According to ML-r2SCAN meta-GGA, B and Zr on each other's sites in Zr2BSe (space group R-3m) (charge: 0) has an energy required to interchange two atoms on nearby lattice sites of 9.40 eV.
At the ML-r2SCAN meta-GGA level, the interchange of one Rb atom and one Li atom in RbLiZnTe2 (space group I-4m2) (charge: 0) shows an energy required to interchange two atoms on nearby lattice sites of 2.41 eV.
According to ML-r2SCAN meta-GGA, In and Sb on each other's sites in InSb(As2O7)2 (space group Pna21) (charge: 0) has an energy required to interchange two atoms on nearby lattice sites of 1.22 eV.
According to ML-r2SCAN+rVV10, P and Zr on each other's sites in ZrGa2P4PdSe12 (space group P21) (charge: 0) has an energy required to interchange two atoms on nearby lattice sites of 1.54 eV.
According to ML-r2SCAN meta-GGA, the interchange of one Bi atom and one B atom in BBi (space group P-1) (charge: 0) has an energy required to interchange two atoms on nearby lattice sites of 4.10 eV.
According to ML-r2SCAN meta-GGA, the interchange of one Mn atom and one Sn atom in SnMnO4 (space group R-3) (charge: 0) has an energy required to interchange two atoms on nearby lattice sites of 0.53 eV.
According to ML-r2SCAN meta-GGA, the interchange of one Sr atom and one Mn atom in Sr2MnRuO6 (space group P2_1/c) (charge: 0) has an energy required to interchange two atoms on nearby lattice sites of 3.41 eV.
According to ML-r2SCAN meta-GGA, the interchange of one Ge atom and one Ni atom in Ni5Ge2P (space group I4/mcm) (charge: 0) has an energy required to interchange two atoms on nearby lattice sites of 1.76 eV.
According to ML-r2SCAN meta-GGA, the interchange of one Pd atom and one Ti atom in NiPd2Ti2 (space group I4/mmm) (charge: 0) has an energy required to interchange two atoms on nearby lattice sites of 1.23 eV.
According to ML-r2SCAN meta-GGA, the interchange of one Ti atom and one Ca atom in Ca2HfTiN4 (space group P2/m) (charge: 0) has an energy required to interchange two atoms on nearby lattice sites of 1.15 eV.
According to ML-r2SCAN meta-GGA, the interchange of one Pt atom and one Zn atom in Co2ZnPtAl4 (space group R-3m) (charge: 0) has an energy required to interchange two atoms on nearby lattice sites of 0.14 eV.
According to ML-r2SCAN meta-GGA, the interchange of one Co atom and one Si atom in Co3Si (space group Fm-3m) (charge: 0) has an energy required to interchange two atoms on nearby lattice sites of 0.65 eV.